Rough figures, taken from calculations and perturbed at random

wurtzite GaN (P63mc), B substituting for Ga next to an extra, interstitial N atom / approximate HSE06 / binding energy (positive if they attract) (B_Ga(0) + N_i(0) → B_Ga–N_i(0)): 1.09 eV
baddeleyite-type HfO2, N atom at an interstitial site beside Ti at a Hf site / approximate HSE06 (remark: Ti_Hf–N_i can rearrange into a lower defect; N_i can rearrange into a lower defect) / binding energy, neutral complex from neutral partners: 0.35 eV
4H-SiC, complex of Ge on the Si site and S replacing a C atom / approximate HSE06 / binding energy when E_F lies at the valence band's top: 0.32 eV